Within ML-r²SCAN+rVV10, K$_9$Sc$_3$Au$_4$S$_2$Cl$_{22}$ [P-1, no. 2] is found to have a CBM effective mass of 4.8 m_e. Within ML-r²SCAN with HSE06's shift, amorphous Zr$_{12}$Sb$_{18}$P$_{35}$Te$_{35}$ (remark: a learned potential made the glass; this method failed a lab check) is found to have a predicted Tauc gap energy E$_T$ of 0.76 eV. amorphous (SiO$_2$)$_{0.554}$(Al$_2$O$_3$)$_{0.205}$(MgO)$_{0.241}$ was studied in ML-r²SCAN (remark: a learned potential made the glass), where its DC dielectric constant equals 6.34. Within ML-r²SCAN with HSE06 band edges, a TaB$_2$ contact on AlN (000-1) (remark: this method failed a lab check) is found to have a Schottky barrier height for electrons of 2.46 eV. the LaCe$_3$Ag$_4$Br$_{16}$(101) surface [P-4, no. 81] was studied in ML-r²SCAN+rVV10, where its γ$_{surf}$ equals 0.31 J/m2. La$_2$SnO$_4$Te [Pbcm, no. 57] was studied in ML-r²SCAN, where its clamped-ion permittivity ε$_∞$ computed with the r2SCAN functional equals 6.23. Within ML-r²SCAN, Ca$_2$LaCu$_2$ [P4/mbm, no. 127] is found to have a predicted E$_{gap}$ of 0.00 eV. Within ML-HSE06, strontium substituting for silver in keutschite (AgCu$_2$AsS$_4$) (remark: further charges may be stable) is found to have a (+/0) thermodynamic transition level above the valence band edge of 1.14 eV. a La$_3$Ru gate on amorphous Al$_2$O$_3$ was studied in ML-r²SCAN (remark: a learned potential made the glass), where its work per unit area to separate the interface without relaxation equals 2.77 J/m2. δ-NbNi$_3$ was studied in ML-r²SCAN, from the Fermi surface, where its direction-averaged plasma frequency equals 3.44 eV. Within ML-r²SCAN+rVV10 with HSE06 band edges, a Rh (001) coating on antifluorite-type Li$_2$O (110) is found to have a Schottky barrier height for electrons of 3.74 eV. Within ML-r²SCAN, an Y$_3$Zr gate on amorphous ZrO$_2$, interfacial oxygen 2 nm⁻² (remark: a learned potential made the glass) is found to have a work per unit area to separate the interface without relaxation of 4.70 J/m2. Within ML-r²SCAN+rVV10 with HSE06 band edges, the CsBr (110)/BaSnF₆ (112̄0) interface is found to have a valence band discontinuity ΔE$_v$ (positive if higher in CsBr) of 4.28 eV. Within ML-r²SCAN+U, TbGaO$_3$ [Pnma, no. 62] (remark: without LO-TO splitting) is found to have a highest-frequency Γ mode without LO–TO splitting of 681 cm⁻¹. La$_2$Si$_3$ [P1, no. 1] was studied in ML-r²SCAN, quasi-harmonic to first order, where its mean linear thermal expansion coefficient at 300 K from r2SCAN equals 10.7 10⁻⁶/K. Within ML-r²SCAN+rVV10, the Nb$_2$S$_3$(100) surface [Pnnm, no. 58] is found to have a γ$_{surf}$ of 1.07 J/m2. Within ML-r²SCAN with HSE06's shift, amorphous In$_{17}$Te$_8$Se$_{75}$ (remark: a learned potential made the glass; this method failed a lab check) is found to have a predicted Tauc gap energy E$_T$ of 1.15 eV. Hf (0001)/1L-HfSe$_2$ was studied in ML-r²SCAN+rVV10 with HSE06 band edges (remark: this method failed a lab check), where its Schottky barrier height for electrons equals 0.22 eV. Within ML-r²SCAN, a ScPt gate on amorphous Al$_2$O$_3$ (remark: a learned potential made the glass) is found to have a work per unit area to separate the interface without relaxation of 2.73 J/m2. Within ML-r²SCAN, Mg2BeB5 [R-3m] is found to have an incompressibility of 143 GPa. Within ML-r²SCAN, the BeIn$_2$S$_4$(100) surface [Fd-3m, no. 227] (from the bulk band edges) is found to have a VBM depth below vacuum of 6.43 eV. Within ML-HSE06 with spin–orbit coupling, the junction between AlAsP (P content 56.25%) and ZnMgS (Zn content 25%), coherently strained to (001)-oriented Al$_{0.75}$Ga$_{0.25}$As (remark: this method failed a lab check) is found to have a valence band discontinuity ΔE$_v$ (positive if higher in AlAs$_{0.4375}$P$_{0.5625}$) of 1.72 eV. Hf$_2$Zr$_5$N$_8$ [R-3m, no. 166] was studied in ML-r²SCAN, where its shear modulus of elasticity equals 141 GPa. Within ML-r²SCAN, the MgGa$_2$SiP$_4$(110) surface [I-42m, no. 121] is found to have a VBM depth below vacuum of 5.70 eV. Within ML-r²SCAN+rVV10, MgGeTe$_3$ [C2/c, no. 15] is found to have a mean κ$_{lat}$ at 300 K with no phonon–isotope scattering (r2SCAN phonon BTE) of 1.43 W/(m·K). The (100) surface of Na3AsS3 [P213] was studied in ML-r²SCAN, where its VBM depth below vacuum equals 4.88 eV. Zinc on the lithium site in Li$_4$ZnP$_2$ [P6$_3$mc, no. 186] (growth conditions giving the lowest defect formation energy) was studied in ML-r²SCAN with HSE06 band edges (remark: further charges may be stable), where its formation energy ΔE$_f$ with the Fermi level at the center of the bandgap equals 0.57 eV. ordered Ba$_{1.5}$Ca$_{0.5}$Ge [Ibam, no. 72] was studied in ML-r²SCAN+rVV10, where its effective mass of a hole (m*$_h$) equals 0.45 m_e. A neutral O vacancy in Lu2MnZrO6 [P21/c] (O-rich) was studied in ML-r²SCAN+U, where its formation enthalpy equals 6.71 eV. Within ML-r²SCAN+U, the CrV$_3$O$_9$(100) surface [C2/m, no. 12] is found to have a VBM depth below vacuum of 7.73 eV. Ge$_2$Te$_3$ [P6$_1$22, no. 178] was studied in ML-r²SCAN+rVV10, where its mean κ$_{lat}$ at 300 K with no phonon–isotope scattering (r2SCAN phonon BTE) equals 0.54 W/(m·K). Within ML-r²SCAN, the Tb$_2$(CN$_2$)NI(201) surface [Cmmm, no. 65] is found to have a γ$_{surf}$ of 0.63 J/m2.